# Predictions of a model fitted to DFT for known or invented materials

At the ML-r2SCAN level, amorphous SiO2/HfO2 with an oxide layer of 50% Lu and 50% U (remark: a learned potential made the glass; this method failed a lab check; the HfO2 is largely crystalline) shows a threshold shift of -0.103 V.

According to ML-r2SCAN, the a-SiO$_{2}$/a-HfO$_{2}$ heterostructure with a ternary oxide interlayer of 75 cation% La and 25 cation% Bi (remark: a learned potential made the glass; this method failed a lab check; the HfO2 is largely crystalline) has a threshold shift of -0.710 V.

At the ML-r2SCAN level, the a-SiO$_{2}$/a-HfO$_{2}$ heterostructure with a ternary oxide interlayer of 50 cation% Gd and 50 cation% Po (remark: a learned potential made the glass; this method failed a lab check; the HfO2 is largely crystalline) shows a threshold shift of -0.747 V.

At the ML-r2SCAN level, amorphous SiO2/HfO2 with an oxide layer of 50% Rb and 50% Ta (remark: a learned potential made the glass; this method failed a lab check; the HfO2 is largely crystalline) shows a threshold shift of -1.183 V.

At the ML-r2SCAN level, the a-SiO$_{2}$/a-HfO$_{2}$ heterostructure with a ternary oxide interlayer of 75 cation% Li and 25 cation% Ce (remark: a learned potential made the glass; this method failed a lab check; the HfO2 is largely crystalline) shows a threshold shift of -0.840 V.

According to ML-r2SCAN, the a-SiO$_{2}$/a-HfO$_{2}$ heterostructure with a ternary oxide interlayer of 75 cation% Ti and 25 cation% W (remark: a learned potential made the glass; this method failed a lab check; the HfO2 is largely crystalline) has a threshold shift of -0.150 V.

According to ML-r2SCAN, amorphous SiO2/HfO2 with an oxide layer of 50% Al and 50% Sc (remark: a learned potential made the glass; this method failed a lab check; the HfO2 is largely crystalline) has a threshold shift of -0.018 V.

At the ML-r2SCAN level, the a-SiO$_{2}$/a-HfO$_{2}$ heterostructure with a ternary oxide interlayer of 75 cation% Sn and 25 cation% Ge (remark: a learned potential made the glass; this method failed a lab check; the HfO2 is largely crystalline) shows a threshold shift of -0.036 V.

At the ML-r2SCAN level, amorphous SiO2/HfO2 with an oxide layer of 50% Ho and 50% Sc (remark: a learned potential made the glass; this method failed a lab check; the HfO2 is largely crystalline) shows a threshold shift of -0.247 V.

At the ML-r2SCAN level, the a-SiO$_{2}$/a-HfO$_{2}$ heterostructure with a ternary oxide interlayer of 75 cation% Ta and 25 cation% La (remark: a learned potential made the glass; this method failed a lab check; the HfO2 is largely crystalline) shows a threshold shift of -0.264 V.

At the ML-r2SCAN level, the a-SiO$_{2}$/a-HfO$_{2}$ heterostructure with a ternary oxide interlayer of 75 cation% Ti and 25 cation% Zr (remark: a learned potential made the glass; this method failed a lab check; the HfO2 is largely crystalline) shows a threshold shift of -0.066 V.

According to ML-r2SCAN, amorphous SiO2/HfO2 with an oxide layer of V (remark: a learned potential made the glass; this method failed a lab check; the HfO2 is largely crystalline) has a threshold shift of -0.233 V.

According to ML-r2SCAN, amorphous SiO2/HfO2 with an oxide layer of 75% Ge and 25% Pr (remark: a learned potential made the glass; this method failed a lab check; the HfO2 is largely crystalline) has a threshold shift of -0.215 V.

According to ML-r2SCAN, the a-SiO$_{2}$/a-HfO$_{2}$ heterostructure with a ternary oxide interlayer of 50 cation% Dy and 50 cation% Ta (remark: a learned potential made the glass; this method failed a lab check; the HfO2 is largely crystalline) has a threshold shift of -0.175 V.

According to ML-r2SCAN, an amorphous SiO$_{2}$–HfO$_{2}$ dielectric stack whose Ge–Rb–O interlayer contains 3.6×10¹⁴ cations per square centimetre (50% Ge and 50% Rb) (remark: a learned potential made the glass; this method failed a lab check; the HfO2 is largely crystalline) has a threshold shift of -1.088 V.

At the ML-r2SCAN level, an amorphous SiO$_{2}$/HfO$_{2}$ stack with a layer of thorium oxide at a cation areal density of 3.6×10¹⁴ cm⁻² (remark: a learned potential made the glass; this method failed a lab check; the HfO2 is largely crystalline) shows a threshold shift of -0.413 V.

According to ML-r2SCAN, the a-SiO$_{2}$/a-HfO$_{2}$ heterostructure with a ternary oxide interlayer of 75 cation% Eu and 25 cation% Tl (remark: a learned potential made the glass; this method failed a lab check; the HfO2 is largely crystalline) has a threshold shift of -0.618 V.

According to ML-r2SCAN, the a-SiO$_{2}$/a-HfO$_{2}$ heterostructure with a ternary oxide interlayer of 50 cation% Ag and 50 cation% Ba (remark: a learned potential made the glass; this method failed a lab check; the HfO2 is largely crystalline) has a threshold shift of -1.222 V.

According to ML-r2SCAN, the a-SiO$_{2}$/a-HfO$_{2}$ heterostructure with a ternary oxide interlayer of 50 cation% La and 50 cation% Zr (remark: a learned potential made the glass; this method failed a lab check; the HfO2 is largely crystalline) has a threshold shift of -0.400 V.

At the ML-r2SCAN level, the a-SiO$_{2}$/a-HfO$_{2}$ heterostructure with a ternary oxide interlayer of 50 cation% Ga and 50 cation% Yb (remark: a learned potential made the glass; this method failed a lab check; the HfO2 is largely crystalline) shows a threshold shift of -0.069 V.

At the ML-r2SCAN level, an amorphous SiO$_{2}$–HfO$_{2}$ dielectric stack whose B–V–O interlayer contains 3.6×10¹⁴ cations per square centimetre (50% B and 50% V) (remark: a learned potential made the glass; this method failed a lab check; the HfO2 is largely crystalline) shows a threshold shift of -0.195 V.

According to ML-r2SCAN, the a-SiO$_{2}$/a-HfO$_{2}$ heterostructure with a ternary oxide interlayer of 50 cation% Ge and 50 cation% Pr (remark: a learned potential made the glass; this method failed a lab check; the HfO2 is largely crystalline) has a threshold shift of -0.338 V.

According to ML-r2SCAN, amorphous SiO2/HfO2 with an oxide layer of 75% Sr and 25% Bi (remark: a learned potential made the glass; this method failed a lab check; the HfO2 is largely crystalline) has a threshold shift of -1.141 V.

At the ML-r2SCAN level, the a-SiO$_{2}$/a-HfO$_{2}$ heterostructure with a ternary oxide interlayer of 75 cation% Na and 25 cation% Lu (remark: a learned potential made the glass; this method failed a lab check; the HfO2 is largely crystalline) shows a threshold shift of -1.337 V.